Properties predicted by machine learning for possibly hypothetical materials (not first-principles results)

Within ML-r2SCAN+rVV10, In$_{4}$SiO$_{8}$ [C2/m, No. 12] is found to have an energy of formation of -2.01 eV/atom.
Within ML-r2SCAN, the (10-11) surface of MgNbN2 [P63/mmc] is found to have a work function of 3.38 eV.
Within ML-RPBE, the (10$\bar{1}$1) facet of hcp molybdenum is found to have an adsorption energy of CH3 by RPBE of 0.23 eV.
amorphous Y-Al-Ta-O (cation ratio Y:Al:Ta = 77:17:6) was studied in ML-r2SCAN with HSE06's shift (remark: a learned potential made the glass; this method failed a lab check), where its predicted Tauc gap equals 5.28 eV.
The F$_\text{S}$ defect in hafnium oxysulfide [I4/m, No. 87] was studied in ML-DD-RSH-CAM (remark: further charges may be stable), where its transition level above valence band (0/-1) equals 3.96 eV.
Rb$_{6}$Sn$_{2}$O$_{3}$Br$_{4}$ [P$\bar{3}$m1, No. 164] was studied in ML-r2SCAN+rVV10, where its mean electron mass equals 0.91 m_e.
Within ML-r2SCAN, amorphous B-W-Si-Mo (42 at.% W, 10 at.% Si and 4 at.% Mo, balance B) (remark: a learned potential made the glass) is found to have a density of 12.82 g/cm³.
Within ML-r2SCAN, SrZnOsO6 [P312] is found to have a mean electron mass of 1.26 m_e.
Within ML-r2SCAN+rVV10, the (001) facet of LuTe$_{2}$ [C2/m, No. 12] is found to have an ionization energy of 5.29 eV.
amorphous Al-Si-K-O (cation ratio Al:Si:K = 86:8:6) was studied in ML-r2SCAN with HSE06's shift (remark: a learned potential made the glass; this method failed a lab check), where its predicted Tauc gap equals 5.58 eV.
The (101) facet of Sc$_{2}$HfGe$_{4}$Se$_{9}$ [C222, No. 21] (from the bulk band edges) was studied in ML-HSE06, where its ionization energy equals 5.23 eV.
Within ML-r2SCAN+rVV10, TiRuGe [Ima2] is found to have a plasma frequency of 1.62 eV.
amorphous SiScON (22.2 at.% Si, 14.2 at.% Sc, 59.1 at.% O and 4.4 at.% N) was studied in an ML model of a learned potential, where its density equals 2.82 g/cm³.
The La$_\text{Zr}$ defect in Zr$_{3}$GeO$_{8}$ [I$\bar{4}$2m, No. 121] (at the allowed chemical potentials that minimize its formation energy) was studied in ML-r2SCAN with HSE06 band edges (remark: further charges may be stable), where its formation energy with Fermi level in mid gap equals 0.54 eV.
Within ML-r2SCAN with HSE06's shift, amorphous S-Si-Ag (24 at.% Si and 10 at.% Ag, balance S) (remark: a learned potential made the glass; this method failed a lab check) is found to have a predicted Tauc gap of 2.78 eV.
a cubic ZrIr$_{3}$(110)/cubic MgTe$_{2}$(110) stack was studied in ML-r2SCAN+rVV10 (remark: this method failed a lab check), where its work of separation equals 2.87 J/m².